Machine-learning estimates, not calculations

estimated r2SCAN+rVV10 run on film of MgPd (110) on Ir2P (110) finished: work of interfacial separation = 3.08 J/m²
estimated r2SCAN+rVV10 run on film of FePd (101) on NdSe (100) finished: work of interfacial separation = 2.01 J/m²
estimated r2SCAN+rVV10 run on film of Nb2Se (001) on rhombohedral InSe (0001) (remark: this method failed a lab check: work of separation) finished: work of interfacial separation = 0.45 J/m²
estimated r2SCAN+rVV10 run on film of Ba4Sb2O (001) on 4H SiC (11-20) finished: work of interfacial separation = 1.2 J/m²
estimated r2SCAN+rVV10 run on film of As2Se3 (010) on BaPbO3 (121) finished: work of interfacial separation = 0.71 J/m²
estimated r2SCAN+rVV10 run on film of YH2 (110) on Nb5Si3 (110) finished: work of interfacial separation = 2.36 J/m²
estimated r2SCAN+rVV10 run on film of K (110) on Fe (111) finished: work of interfacial separation = 0.76 J/m²
estimated r2SCAN+rVV10 run on film of TaO2 (110) on MoP (10-11) finished: work of interfacial separation = 1.8 J/m²
estimated r2SCAN+rVV10 run on I41/amd Mo2N(001) on Fm-3m RbBr(100) (remark: this method failed a lab check: work of separation) finished: work of interfacial separation = 0.47 J/m²
estimated r2SCAN+rVV10 run on film of ScSi (111) on Sc3InN (100) finished: work of interfacial separation = 2.34 J/m²
estimated r2SCAN+rVV10 run on film of InGaSb2 (112) [zincblende (110)] on NaAlF4 (010) finished: work of interfacial separation = 0.19 J/m²
estimated r2SCAN+rVV10 run on film of MgSiAs2 (110) on CdSiAs2 (110) finished: work of interfacial separation = 1.49 J/m²
estimated r2SCAN+rVV10 run on film of Au (111) on BaSnF6 (11-20) (remark: this method failed a lab check: work of separation) finished: work of interfacial separation = 0.37 J/m²
estimated r2SCAN+rVV10 run on film of KF (100) on ZrCoBi (100) finished: work of interfacial separation = 0.51 J/m²
estimated r2SCAN+rVV10 run on film of TaTe4 (100) on In (110) finished: work of interfacial separation = 0.67 J/m²
estimated r2SCAN+rVV10 run on film of Y2C3 (100) on Ir (100) finished: work of interfacial separation = 3.63 J/m²
estimated r2SCAN+rVV10 run on film of VB (001) on SrCaSi (001) (remark: this method failed a lab check: work of separation) finished: work of interfacial separation = 1.97 J/m²
estimated r2SCAN+rVV10 run on Os (0001)/Sr-terminated SrZrO3 (101) (orthorhombic perovskite type) (remark: this method failed a lab check: a work of adhesion's change between two substrates) finished: work of separation (WoS) = 0.92 J/m²
estimated r2SCAN+rVV10 run on P4/nmm ThOS(001) on Fm-3m NaBr(100) finished: work of interfacial separation = 0.71 J/m²
estimated r2SCAN+rVV10 run on I41/amd Sn(100) on F-43m GaSb(111)A (remark: this method failed a lab check: work of separation) finished: work of interfacial separation = 0.73 J/m²
estimated r2SCAN+rVV10 run on film of TaNi2 (001) on triclinic HfZrO4 (110) [baddeleyite (110)] (remark: this method failed a lab check: work of separation) finished: work of interfacial separation = 1.62 J/m²
estimated r2SCAN+rVV10 run on film of InPO4 (011) on InGaN2 (010) [wurtzite (10-10)] finished: work of interfacial separation = 1.59 J/m²
estimated r2SCAN+rVV10 run on P-3m1 Ni2In3(10-10) on R-3 ZnTiO3(0001) (remark: this method failed a lab check: work of separation) finished: work of interfacial separation = 1.44 J/m²
estimated r2SCAN+rVV10 run on film of monoclinic MoO2 (10-1) on WS2 (0001) (remark: this method failed a lab check: work of separation) finished: work of interfacial separation = 0.25 J/m²